Learned estimates of DFT results for known or invented materials (not calculations)

We ran ML-r2SCAN meta-GGA on monoclinic Pd16CdSi15 (Cm, #8) and found that its net spin moment is 0.00 μ_B/atom.
We ran ML-r²SCAN shifted to the HSE06 gap + SOC on tetragonal Na4Al2BiP (I-4, #82) and found that its direct absorption coefficient at 589 nm is 29 per μm.
We ran ML-r2SCAN meta-GGA on triclinic Al2ZnBi6O13 (P-1, #2) (at 300 K) and found that its isochoric volumetric heat capacity is 2.2 MJ/(m³ K).
When monoclinic Y6P3Se2S (C2/m, #12) is calculated with ML-r²SCAN+rVV10, the hyperbolic spectral bandwidth Δ(ħω) is 0.00 eV.
We ran ML-r2SCAN meta-GGA on tetragonal Pd7Cu2SbAs2 (I4/mmm, #139) and found that its ωp,max is 5.2 eV.
When NaInTiOF6 (P21) is calculated with ML-r2SCAN meta-GGA, the modulus of elasticity in tension is 70 GPa.
When Sb at the Sn position (Sb_Sn) in orthorhombic Ag2SnGeSe4 (Pmn21, #31) is calculated with ML-HSE06 hybrid DFT (remark: further charges may be stable), the (0/−) acceptor level below the conduction band is 0.4 eV.
When orthorhombic Pr4O4(PO4)Br (Pmn21, #31) is calculated with ML-r2SCAN meta-GGA, the ionic dielectric constant is 13.